These calculated values have been blurred a little, so none is exact

We ran approximate HSE06 on the 1NN complex of an interstitial O atom with C on the Si sublattice in 4H-SiC (remark: C_Si–O_i can rearrange into a lower defect) and found that its binding energy (positive if they attract) (C_Si(0) + O_i(0) → C_Si–O_i(0)) is 1.27 eV.

We ran approximate HSE06 on Mo in place of one W atom next to a S vacancy in 2H-WS2 [P63/mmc] and found that its binding energy in the neutral charge state is 0.28 eV.

When the nearest-neighbour pair of a single Ga atom replacing Si and the O interstitial in SiGe, ordered as zinc blende (the real alloy is random) is calculated with approximate HSE06, the pair binding energy (Ga_Si(-1) + O_i(0) → Ga_Si–O_i(-1)) is -0.29 eV.

When C on O's site next to interstitial F in α-quartz SiO2 is calculated with approximate HSE06 (remark: C_O–F_i can rearrange into a lower defect; F_i can rearrange into a lower defect), the binding energy (attraction positive) for C_O(+2) + F_i(-1) → C_O–F_i(+1) is 4.69 eV.